Surrogate-model predictions

At the ML-r2SCAN+rVV10 level, the C(111) (Fd-3m)/B2O3(01-11) (P3_121) interface shows a work of interfacial separation of 1.02 J m-2.

At the ML-r2SCAN+rVV10 level, the NbGe2(10-10) (P6_222)/KMgH3(110) (Pm-3m) interface (remark: this method failed a lab check: work of separation) shows a work of interfacial separation of 1.42 J m-2.

At the ML-r2SCAN+rVV10 level, Cmcm BaPd(010) on Pm-3m CsBr(110) (remark: this method failed a lab check: work of separation) shows a work of interfacial separation of 0.35 J m-2.

According to ML-r2SCAN+rVV10, the Co2B(101) (I4/mcm)/TlBiS2(01-12) (R-3m) interface (remark: this method failed a lab check: work of separation) has a work of interfacial separation of 1.72 J m-2.